Estimates, from a fitted model

compound | ML-estimated thermal conductivity λ [W m⁻¹ K⁻¹]
YbZn2Ru2 [P-3m1, No. 164] 17.2
HVO2 8.2
Cs3Bi2Cl3F6 0.427
ZrSbFe 9.2
LiTl2I3 [R-3] 0.283
TiH5N5Cl3 1.86
Nb4O4Si [Pbam] 10.3
Rb0.8Fe1.44Zn0.16SeS 1.60
Zn2Cd2Si4Te3As10 1.47
Cu3NbS3.96Se0.04 3.89
Mg5Sc2Se8 2.39
Ba0.88Ca0.12TiO3 3.22
Cd11Ga4P4Cl16 1.05
Zr0.54Ti0.46CoSb [F-43m] 11.7
MoSe1.6Te0.4 16.8
FeLiSe2 4.44